Surrogate-model predictions

ML-predicted HSE06 run on hexagonal GeO2, Be in place of one Ge atom paired with Mg on the Ge site finished: stabilization energy of the pair in Be_Ge(0) + Mg_Ge(+1) → Be_Ge–Mg_Ge(+1) = 2.11 eV
ML-r2SCAN run on polar orthorhombic HfO2, Bi interstitial in the +5 charge state finished: migration energy = 2.52 eV
ML-predicted HSE06 run on w-AlN, Li_i defect with one Cr atom in an interstitial position as its nearest neighbour finished: binding energy of the complex formed via Cr_i(-1) + Li_i(+1) + e⁻ → Cr_i–Li_i(-1) = 1.44 eV
ML-HSE06 run on monoclinic ZrO2 (P21/c), Nb at a Zr site paired with interstitial Li (remark: shallow levels aren't counted) finished: position of the +1/0 level above the VBM = 4.12 eV